Estimates, from a fitted model

# ML-estimated bulk modulus [GPa]; ML-estimated highest zone-center phonon frequency [THz]; ML-estimated formation enthalpy [eV/atom]
Ti₂Fe₀.₇Al₀.₃C is 170 18.6 -0.66
SnSe₀.₉₅S₀.₀₅ is 33.3 6.12 -0.45
Rh₀.₈Al₀.₂Ge₂ is 132 9.87 -0.35
Ca₂TiGeO₆ is 178 24.1 -3.04
Na0.1Li0.9H4B is 15.3 69.9 -0.32
SrLi₂Ag₂ is 31.8 9.08 -0.18
SnAs₂O₇ is 66 30.2 -1.56
Yb₀.₉Gd₀.₁ is 17.9 3.80 -0.07
MoCl is 33.3 10.1 -0.61
LaNi₄P₁₂ is 135 13.8 -0.53
Ga₃Cu₂ is 98 7.35 -0.13
Rb₂Mo₄O₁₃ is 31.2 30.5 -2.05
GdTlS2 is 46.8 7.58 -1.66
PrAsS4 is 40.7 13.1 -1.06
YCr2 is 92 8.26 0.09
MgTeH2O5 is 77 70.9 -1.63
Zn2S3O8 is 36.1 31.7 -1.50
Tb₂HgSe₄ is 61 6.56 -1.57
Rb₃LiPd₂S₆ is 25.0 14.0 -0.90
K₃Na₅O₄ is 44.0 9.11 -1.38
Cs3Bi2H9 is 10.4 51.2 -0.14
Ba3Fe2(SiO4)3 is 94 30.7 -2.95
ZnTe₀.₈₉₂₄O₀.₀₂₇₆ (P4/nmm, no. 129) is 49.1 7.49 -0.61
SFe₄Sb₉.₇₂As₂.₂₈ is 91 9.42 -0.15
Au₀.₅Co₀.₅Te₂ is 51 6.17 -0.12
Ca2SiS4 is 47.0 16.1 -1.80
Mn₃Zn₈Ta is 109 8.26 -0.09
Fe₂Pt is 165 7.53 -0.15
O0.95Se0.05 is 8.4 46.5 0.08
LiFeS₂ is 45.2 12.3 -0.92
BaSi₁.₈Al₀.₂ is 43.3 14.5 -0.49
Ca₀.₉₇Ti₀.₄₉₄Te₀.₀₂₆Ge₁.₅O₅ is 116 27.3 -2.58